Estimates, from a fitted model

For each compound: ML-estimated Debye temperature [kelvins]; ML-estimated thermal conductivity [W/(m K)]; ML-estimated bulk modulus K [gigapascals]; ML-estimated tensile modulus [gigapascals]
YFeGe3 = 310 9.7 100 120
Zr0.78Ti0.22Zn2 = 340 18.9 110 160
Ta2FeGe2 = 360 4.60 200 250
PtInSc = 240 14.9 120 110
LuGe2Pt2 = 180 15.2 150 76
AgErEuSe3 = 200 0.98 52 67
SrP3Pt = 320 3.65 100 110
Mn3(SO3)3H2O = 380 2.04 45 59
La0.85Gd0.15Mn0.93As2 = 270 2.32 68 100
TbCo3Pt2 = 290 16.3 160 170
Sc2Nd3LiGeC3 = 340 2.49 80 110
PbPt2Yb = 170 21.4 120 100
DySiAu2 = 200 16.7 120 90
Ru0.9412Ir0.0818Sb = 300 4.26 160 180
Rh3LaAs2 = 320 8.9 140 170
Bi2Rh2Ca = 170 13.1 80 69
Co4SmP2 = 430 4.90 170 210
Co12Dy2Br7 = 220 3.75 52 62
ScAl2Sn (Fm-3m) = 380 45.0 75 110
InNbZr = 270 15.6 120 140
NbCsBr6 = 110 0.53 11 16
PtAgSr = 210 47.4 80 90
Cd2As = 180 1.70 58 52
CeN3 = 340 4.93 90 100
ClSi4Rh = 460 7.0 100 130
Pd4Re2Te8 = 150 3.50 34 43
Ta0.98Ti2.02AlC2 = 600 24.0 190 330
NbPrLiNaO5 = 430 1.53 90 130
Fe0.74Ni0.26 = 410 68 130 160
Co0.85Ni0.15 (Fm-3m) = 460 120 180 210
Hf0.78Ta0.22 = 150 15.6 110 90
GdSi3Br = 300 6.3 58 80